crystal, functional, remark, unrelaxed work of separation [J/m2]
HfSiO4 with a crystalline AlV overlayer, ML-r²SCAN, a learned potential made the glass, 1.47